1. orthorhombic Ni₇Ge in #63: ML-DFT (r2SCAN) bulk modulus B_0 213 GPa
2. monoclinic Ag₂CdSiSe₂S₂ in #5, silver vacancy hopping, ion charge: 1, path: the easiest: ML-HSE06 on a learned potential's paths diffusion energy barrier 0.41 eV
3. InSb(100) covered by BaCu₂S₂(100): ML-r2SCAN+rVV10 with HSE06 band edges VBO (film − the substrate) -0.58 eV
4. Fm-3m RbF(100) on Im-3 IrP3(110), fit 3: ML-r2SCAN+rVV10 with HSE06 band edges VBO (film − the substrate) -5.08 eV